{"formula": "In₅As₃S₃", "sg": "Pmm2, No. 25", "case": "neutral S vacancy, sulfur-rich environment", "xc": "ML-r²SCAN+rVV10", "energy of formation [eV]": 1.72}
{"formula": "SrPd2Bi", "sg": "Pmmn", "case": "neutral Bi vacancy, Bi-rich", "xc": "ML-r²SCAN", "energy of formation [eV]": 2.38}
{"formula": "Nb₂AuAs", "sg": "P6₃/mmc, No. 194", "case": "neutral Nb vacancy, niobium-rich environment", "xc": "ML-r²SCAN", "energy of formation [eV]": 1.55}
{"formula": "VCo₇", "sg": "Fm3̄m, No. 225", "case": "neutral vanadium vacancy, vanadium-rich environment", "xc": "ML-r²SCAN", "energy of formation [eV]": 2.13}
{"formula": "NiRuSb₆", "sg": "Pn3̄, No. 201", "case": "neutral Ni vacancy, nickel-rich environment", "xc": "ML-r²SCAN", "energy of formation [eV]": 2.41}
{"formula": "Ag₂NbV₂S₆", "sg": "P1̄, No. 2", "case": "neutral vanadium vacancy, vanadium-rich environment", "xc": "ML-r²SCAN", "energy of formation [eV]": 3.58}
{"formula": "Cu9Se2", "sg": "Cmc21", "case": "neutral Se vacancy, Se-rich", "xc": "ML-r²SCAN", "energy of formation [eV]": 1.72}
{"formula": "Ba2NiAlN3", "sg": "C2/m", "case": "neutral N vacancy, N-rich", "xc": "ML-r²SCAN", "energy of formation [eV]": 1.81}
{"formula": "BaCrCuAs₂", "sg": "I4̄m2, No. 119", "case": "neutral As vacancy, arsenic-rich environment", "xc": "ML-r²SCAN", "energy of formation [eV]": 2.33}
{"formula": "Hf₂CS", "sg": "P6₃/mmc, No. 194", "case": "neutral C vacancy, carbon-rich environment", "xc": "ML-r²SCAN", "energy of formation [eV]": 3.52}
{"formula": "HfSn", "sg": "P2₁3, No. 198", "case": "neutral Hf vacancy, hafnium-rich environment", "xc": "ML-r²SCAN", "energy of formation [eV]": 1.99}
{"formula": "Mo₂Si₄O₇(PO₄)₄", "sg": "P1̄, No. 2", "case": "neutral O vacancy, oxygen-rich environment", "xc": "ML-r²SCAN+U", "energy of formation [eV]": 3.48}